# Properties predicted by machine learning

Crystal & Symmetry & Case & Method & Remark & Result \\
\hline
AlCsTe2 & #15 & - & ML-r²SCAN & - & average LTC at 300 K excluding isotope scattering, from r2SCAN Boltzmann transport calculations 0.65 W m-1 K-1 \\
Au2CaF8 & #97 & - & ML-r²SCAN & - & estimated Eg 2.64 eV \\
PtIrMo3B3 & #160 & neutral B monovacancy (V_{B}), at the B-rich extreme & ML-r²SCAN & - & energy of formation 1.03 eV \\
Ag7CuAl5Sr & #191 & (0001)-oriented surface & ML-r²SCAN & - & E_vac − EF 3.53 eV \\
Fe6B8Mo3C4 & #160 & - & ML-r²SCAN & - & shear modulus G 183 GPa \\
PtPd2Ir2Ag & #14 & - & ML-r2SCAN, quasi-harmonic to first order & - & r2SCAN-calculated average linear thermal expansivity at T = 300 K 10.2 ppm/K \\
KNd2Ag3O5 & Cmcm & - & ML-r2SCAN+rVV10 & - & CBM effective mass 0.73 m0 \\
amorphous ZrO2 with a BiRu metal gate & - & - & ML-r²SCAN & a learned potential made the glass; this method failed a lab check & effective workfunction Φ_eff 4.34 eV \\
CaBAsO5 & #5 & - & ML-r²SCAN & - & total (electronic + ionic) dielectric constant 9.5 \\
MgSnP2 & Pca21 & (010) surface, from the bulk band edges & ML-r²SCAN & - & IP 5.61 eV \\
Ir2MoBi2O10 & #1 & - & ML-HSE06 & - & estimated Eg 0.36 eV \\
tin & #141 & isolated Fe solute atom & ML-r²SCAN & - & solution energy relative to the elemental solute 1.41 eV \\
Ta4GeB & #124 & (111)-oriented surface & ML-r²SCAN & - & E_vac − EF 3.99 eV \\
amorphous Tb0.9Ba0.1O1.45 on monolayer MoSe2 & - & - & ML-r2SCAN with hybrid band edges & a learned potential made the glass; this method failed a lab check; 4f levels left out & conduction-edge offset (insulator relative to the semiconductor) 2.95 eV \\
amorphous Ge39Te25Se25S11 & - & - & ML-r2SCAN+rVV10 & a learned potential made the glass & ΔEf -0.09 eV/atom \\
amorphous Al17.4Si10.9Ti8O63.8 & - & - & ML-r²SCAN & a learned potential made the glass & total dielectric constant (electronic + ionic) 8.6 \\